# ML estimates for possibly hypothetical materials

melt-quenched amorphous GeO2-doped SiO2 (19 mol% GeO2) by ML-r²SCAN with HSE06's shift (remark: a learned potential made the glass; this method failed a lab check) -> estimated Tauc gap 6.2 eV